single-layer ZrSe3 in contact with Al(100) by ML-r²SCAN+rVV10 -> ideal work of separation (unrelaxed) 1.03 J m-2